Estimated by a model fitted to DFT

We ran ML-predicted HSE06 on diffusion of carbon-site scandium via carbon vacancies in 4H-silicon carbide (q = +1) and found that its migration barrier is 5.82 eV.
We ran ML-predicted r2SCAN on interstitial copper diffusion in orthorhombic yttrium trifluoride (q = +2) and found that its migration barrier is 1.56 eV.